Surrogate-model predictions (not simulated directly).

Formula & Space group & Case & Theory & κ-weighted median phonon speed [km/s] \\
\hline
Al$_2$CsS$_3$ & No. 63 & 300 K & ML-r2SCAN+rVV10 & 2.69 \\
InO$_4$P$_2$ & No. 15 & 300 K & ML-r2SCAN+U & 1.97 \\
Li$_2$O$_3$Pd & No. 12 & 300 K & ML-DFT (r2SCAN) & 3.84 \\
Nd$_{3}$Si$_{2}$O$_{8}$F & Pnma, no. 62 & evaluated at temperature T = 300 K & ML-DFT (r2SCAN) & 2.90 \\
CdO$_5$Sr$_4$ & No. 7 & 300 K & ML-DFT (r2SCAN) & 2.65 \\
FeS$_4$SbSn & No. 1 & 300 K & ML-r2SCAN+rVV10 & 1.73 \\
La$_2$PdPtSb$_2$ & No. 5 & 300 K & ML-DFT (r2SCAN) & 1.80 \\
Al$_2$FeSb$_3$ & No. 9 & 300 K & ML-r2SCAN+rVV10 & 2.29 \\
AuB$_3$GaInO$_8$ & No. 160 & 300 K & ML-DFT (r2SCAN) & 2.62 \\
AgInMgS$_3$ & No. 8 & 300 K & ML-r2SCAN+rVV10 & 1.79 \\
Be2InMoO6 & P1 & at 300 K & ML-r2SCAN+U & 3.73 \\
BaMgS$_2$ & No. 141 & 300 K & ML-DFT (r2SCAN) & 2.55 \\
F$_6$Fr$_2$Pd & No. 31 & 300 K & ML-DFT (r2SCAN) & 1.23 \\
Nd$_{2}$Co(SO$_{4}$)$_{2}$(TeO$_{3}$)$_{2}$ & P$\bar{1}$ & evaluated at temperature T = 300 K & ML-r2SCAN+U & 2.12 \\
CaKO$_8$ReW & No. 5 & 300 K & ML-DFT (r2SCAN) & 1.85 \\
olivine-type GeNaO$_4$Sm & - & 300 K & ML-DFT (r2SCAN) & 2.62 \\
NaCuTe & P63/mmc & at 300 K & ML-r2SCAN+rVV10 & 1.94 \\
Cs3Pu2WF14 & I4/m & at 300 K & ML-r2SCAN+U & 1.53 \\
FO$_3$SV & No. 14 & 300 K & ML-r2SCAN+U & 3.04 \\
Ag$_4$Cs$_8$Li$_3$O$_2$Se$_6$Tl & No. 2 & 300 K & ML-r2SCAN+rVV10 & 1.213 \\
Ba$_6$Ca$_7$F$_{26}$ & No. 5 & 300 K & ML-DFT (r2SCAN) & 2.26 \\
As$_4$CdSi$_2$Zn & No. 82 & 300 K & ML-DFT (r2SCAN) & 2.49 \\
Al$_2$InSb$_3$ & No. 9 & 300 K & ML-r2SCAN+rVV10 & 2.19 \\
Zn2SiO4 & I-42d & at 300 K & ML-DFT (r2SCAN) & 3.13 \\
Li$_2$Mo$_2$S$_3$Se & No. 156 & 300 K & ML-DFT (r2SCAN) & 3.14 \\
B$_3$Ga$_2$Na$_2$O$_9$Rb & No. 13 & 300 K & ML-DFT (r2SCAN) & 2.24 \\
Al$_4$CO$_4$ & No. 36 & 300 K & ML-DFT (r2SCAN) & 4.67 \\
MnSe2O5 & Pbcn & at 300 K & ML-r2SCAN+U & 2.16 \\
N$_2$Pt & No. 227 & 300 K & ML-DFT (r2SCAN) & 3.69 \\
Bi$_6$GeTe$_{10}$ & No. 33 & 300 K & ML-r2SCAN+rVV10 & 1.141 \\
Ba2AcTaO6 & P-1 & at 300 K & ML-DFT (r2SCAN) & 1.83 \\
Bi$_2$MgO$_6$ & No. 162 & 300 K & ML-DFT (r2SCAN) & 2.49 \\